| compound | symmetry | method | result |
|---|---|---|---|
| K in Pt at 450 K | - | ML-DFT-r2SCAN | intergranular segregation free energy -1.3 eV |
| H₆K₂N₃Na | P4₂/m, no. 84 | ML-DFT-r2SCAN | effective mass of a hole (m*_h) 8 mₑ |